Predictions of a model fitted to DFT for real and hypothetical materials.

## triclinic C14H18N4Se2 (P-1)
ML-r2SCAN+rVV10 results
vt: 1.8 km s⁻¹

## GdMn2GeSi (I4mm)
ML-r²SCAN results
vt: 3.1 km s⁻¹

## monoclinic Pt3RhTi4 (Pm)
ML-r²SCAN results
vt: 2.4 km s⁻¹

## triclinic HfNi2O4 (P-1)
ML-r2SCAN+U results
vt: 3.1 km s⁻¹

## orthorhombic AlMgS4Tb (Imma)
ML-r²SCAN results
vt: 3.1 km s⁻¹

## RaMg(SO4)2 (C2/m)
ML-r²SCAN results
vt: 2.7 km s⁻¹

## tetragonal Ag2AuNb (I4/mmm)
ML-r²SCAN results
vt: 2.0 km s⁻¹

## CuBe2YSe4 (I-42m)
ML-r²SCAN results
vt: 2.5 km s⁻¹

## triclinic Al2B28Sc (P1)
ML-r²SCAN results
vt: 6.6 km s⁻¹

## monoclinic Sc3Te12Ti2Zr4 (C2/m)
ML-r2SCAN+rVV10 results
vt: 2.4 km s⁻¹

## Pd2S (Immm)
ML-r²SCAN results
vt: 1.8 km s⁻¹

## monoclinic CdH2O4Pt (P2_1/c)
ML-r2SCAN+rVV10 results
vt: 2.4 km s⁻¹

## orthorhombic O6Sm3Y (Cmc2_1)
ML-r2SCAN+U results
vt: 2.9 km s⁻¹

## LiAl5Sn3Au7 (F-43m)
ML-r²SCAN results
vt: 1.6 km s⁻¹

## monoclinic Ba5Cu4 (C2/m)
ML-r²SCAN results
vt: 1.2 km s⁻¹

## Ru3SnSe2S2 (C2)
ML-r2SCAN+rVV10 results
vt: 2.6 km s⁻¹

## monoclinic BiScTe3 (P2_1/m)
ML-r2SCAN+rVV10 results
vt: 1.5 km s⁻¹

## tetragonal CuNi3Si5Zn12 (P4/mcc)
ML-r²SCAN results
vt: 2.7 km s⁻¹

## orthorhombic AsCaHfSb (Pmn2_1)
ML-r²SCAN results
vt: 2.4 km s⁻¹

## cubic NaO3W
ML-r2SCAN+U results
vt: 3.9 km s⁻¹

## orthorhombic CuPPt8Ru10 (Pmma)
ML-r²SCAN results
vt: 2.9 km s⁻¹

## Mo4Co5Ge (P4/mmm)
ML-r²SCAN results
vt: 3.4 km s⁻¹

## orthorhombic Ag2Ga4Mg3 (Cmc2_1)
ML-r²SCAN results
vt: 2.1 km s⁻¹

## rhombohedral HHfIr3 (R3m)
ML-r²SCAN results
vt: 2.8 km s⁻¹